# ML estimates for real and hypothetical materials

At the ML-r2SCAN level, CuZnAlS3 (space group Cm) shows an effective e_33 along the optimum direction of 0.21 C/m².

At the ML-r2SCAN level, the La-Mg-Al compound La5Mg4Al (space group P4/mmm) shows an ε″ (interband, 2 eV) of 19.2.

According to ML-r2SCAN, Ag2SiF6 (space group P321) has a C13 of 37 GPa.

At the ML-r2SCAN level, Sn5C (tin carbide) (space group P31m) shows an ε″ (interband, 2 eV) of 17.4.

According to ML-r2SCAN+U, AgCrF6 (space group R-3) has a maximum phonon frequency of 660 cm^-1.

At the ML-r2SCAN level, La3YO3N2 (space group Pnma) (at 300 K) shows a phononic part of the thermal conductivity of 4.0 W/m·K.

According to ML-r2SCAN, La2Pd5Al5 (space group Pmmm) has a Young's modulus E of 131 GPa.

According to ML-r2SCAN, the Ho-Rh-Ir compound Ho3Rh3Ir2 (space group Immm) has an α_s (opaque sample) of 38.7 %.